ML-r2SCAN with HSE06 band edges gives an O interstitial (O_i) in monoclinic O2Pd (#14) (remark: further charges may be stable) a (0/+1) level relative to the valence band maximum of 0.72 eV.
ML-DFT (r2SCAN) predicts that cubic CrFe4IrMn2Pt12 (#225) (remark: without LO-TO splitting) has a maximum zone-center phonon frequency (no LO-TO splitting) of 241 1/cm.
ML-r2SCAN+U gives monoclinic HgO12Sb2Sr6 (#12) an electron band mass of 0.45 m0.
ML-DFT (r2SCAN) gives rhombohedral HoMn12Mo13Nb3 (#166) a Drude plasma energy ħΩ_p of 1.71 eV.
ML-r2SCAN+rVV10 with HSE06 band edges predicts that I-42m Cu2ZnGeS4(001) on P-3m1 HfSe2(0001) has a valence band offset ΔEv (positive if lower in HfSe2) of 0.28 eV.
ML-r2SCAN+rVV10 gives orthorhombic Cd2MgSe3(010) surface (#44) a VBM depth below vacuum of 6.32 eV.
ML-DFT (r2SCAN) gives tetragonal C16H6O10Ti2 (#98) a clamped-ion permittivity ε∞ computed with the r2SCAN functional of 3.38.
ML-r2SCAN+rVV10 predicts that I4/mmm Ca4As2O(001) on P63/mmc MoSe2(0001) (remark: this method failed a lab check) has a work of separation W_sep of 0.46 J m⁻².